Within ML-r2SCAN+rVV10 with HSE06 band edges, Pm-3m VTc(110) on Fd-3m Si(110) (remark: this method failed a lab check) is found to have a φBn of 0.5 eV.
YZn12 in contact with β-Ga2O3(001) was studied in ML-r2SCAN with HSE06 band edges (remark: this method failed a lab check), where its φBn equals 0.3 eV.